# Values estimated by a neural network for materials that may not exist

We ran ML-DFT (r2SCAN) on LiAsO2 [Pbcm] (at 300 kelvin) and found that its Γ_4ph as a percentage of Γ_total for heat-carrying phonons is 13.0.
We ran ML-r2SCAN+U on Cd2CePo2O8 [C2/c] (at 300 K) and found that its Γ_4ph as a percentage of Γ_total for heat-carrying phonons is 10.1.
We ran ML-DFT (r2SCAN) on GaAsO4 [P3121] (at 300 K) and found that its Γ_4ph as a percentage of Γ_total for heat-carrying phonons is 29.5.
When Ba4ZrAs4 [P-43n] (at 300 kelvin) is calculated with ML-r2SCAN+rVV10, the Γ_4ph as a percentage of Γ_total for heat-carrying phonons is 5.31.
We ran ML-DFT (r2SCAN) on LaNbO4 [P21/c] (at 300 kelvin) and found that its Γ_4ph as a percentage of Γ_total for heat-carrying phonons is 12.3.
We ran ML-DFT (r2SCAN) on Sr6HoSc(YO3)6 [R-3] (at 300 K) and found that its Γ_4ph as a percentage of Γ_total for heat-carrying phonons is 7.4.
We ran ML-r2SCAN+rVV10 on TiMn14Se7S9 [R3m] (at 300 kelvin) and found that its Γ_4ph as a percentage of Γ_total for heat-carrying phonons is 13.2.
When Ca3AsCl3 [Pm-3m] (at 300 kelvin) is calculated with ML-r2SCAN+rVV10, the Γ_4ph as a percentage of Γ_total for heat-carrying phonons is 27.1.
We ran ML-DFT (r2SCAN) on NaSr4B3P6 [C2/m] (at 300 K) and found that its Γ_4ph as a percentage of Γ_total for heat-carrying phonons is 10.6.
When MgBe2Te3 [Cc] (at 300 K) is calculated with ML-r2SCAN+rVV10, the Γ_4ph as a percentage of Γ_total for heat-carrying phonons is 8.0.
When Sn2CdO2I2 [C2/m] (at 300 kelvin) is calculated with ML-r2SCAN+rVV10, the Γ_4ph as a percentage of Γ_total for heat-carrying phonons is 13.3.
When CuCr4VS8 [P-1] (at 300 kelvin) is calculated with ML-DFT (r2SCAN), the Γ_4ph as a percentage of Γ_total for heat-carrying phonons is 6.3.
When SrGe(BiO3)2 [R-3m] (at 300 kelvin) is calculated with ML-DFT (r2SCAN), the Γ_4ph as a percentage of Γ_total for heat-carrying phonons is 14.3.
When YbSCl [R-3m] (at 300 kelvin) is calculated with ML-r2SCAN+rVV10, the Γ_4ph as a percentage of Γ_total for heat-carrying phonons is 7.9.
We ran ML-DFT (r2SCAN) on PbGeB2S6 [P1] (at 300 kelvin) and found that its Γ_4ph as a percentage of Γ_total for heat-carrying phonons is 11.4.
We ran ML-DFT (r2SCAN) on Li2Nb2TeS3 [P3m1] (at 300 kelvin) and found that its Γ_4ph as a percentage of Γ_total for heat-carrying phonons is 7.5.
We ran ML-DFT (r2SCAN) on BeSiO4 [Cmcm] (at 300 kelvin) and found that its Γ_4ph as a percentage of Γ_total for heat-carrying phonons is 8.3.
When K2InGaSe4 [I-42m] (at 300 kelvin) is calculated with ML-DFT (r2SCAN), the Γ_4ph as a percentage of Γ_total for heat-carrying phonons is 11.7.
When KInGe4Se10 [I-4] (at 300 kelvin) is calculated with ML-DFT (r2SCAN), the Γ_4ph as a percentage of Γ_total for heat-carrying phonons is 26.3.
We ran ML-DFT (r2SCAN) on CuZnP2Se7 [P-1] (at 300 kelvin) and found that its Γ_4ph as a percentage of Γ_total for heat-carrying phonons is 13.5.
When FeVRuO6 [P42nm] (at 300 K) is calculated with ML-r2SCAN+U, the Γ_4ph as a percentage of Γ_total for heat-carrying phonons is 8.1.
We ran ML-DFT (r2SCAN) on SnP2Se3S3 [R3] (at 300 kelvin) and found that its Γ_4ph as a percentage of Γ_total for heat-carrying phonons is 7.5.
When Sr3As2S [P-62m] (at 300 K) is calculated with ML-r2SCAN+rVV10, the Γ_4ph as a percentage of Γ_total for heat-carrying phonons is 5.39.
We ran ML-DFT (r2SCAN) on BaLa2ZrO6 [R3] (at 300 K) and found that its Γ_4ph as a percentage of Γ_total for heat-carrying phonons is 5.20.
We ran ML-r2SCAN+U+rVV10 on Li3NaMnCl6 [R-3c] (at 300 kelvin) and found that its Γ_4ph as a percentage of Γ_total for heat-carrying phonons is 13.8.
We ran ML-DFT (r2SCAN) on LiGaSeS [I212121] (at 300 kelvin) and found that its Γ_4ph as a percentage of Γ_total for heat-carrying phonons is 9.8.
When TaCCl [Pmmn] (at 300 K) is calculated with ML-r2SCAN+rVV10, the Γ_4ph as a percentage of Γ_total for heat-carrying phonons is 7.2.
When GeSiAsP [P3m1] (at 300 kelvin) is calculated with ML-r2SCAN+rVV10, the Γ_4ph as a percentage of Γ_total for heat-carrying phonons is 6.4.
When Zn3B2SeS5 [R3] (at 300 kelvin) is calculated with ML-DFT (r2SCAN), the Γ_4ph as a percentage of Γ_total for heat-carrying phonons is 7.8.
We ran ML-DFT (r2SCAN) on MgCr5S8 [I-4m2] (at 300 kelvin) and found that its Γ_4ph as a percentage of Γ_total for heat-carrying phonons is 3.93.
We ran ML-DFT (r2SCAN) on NdLaO4 [P2/c] (at 300 kelvin) and found that its Γ_4ph as a percentage of Γ_total for heat-carrying phonons is 4.77.
We ran ML-DFT (r2SCAN) on Li3TaS4 [C2/m] (at 300 kelvin) and found that its Γ_4ph as a percentage of Γ_total for heat-carrying phonons is 16.7.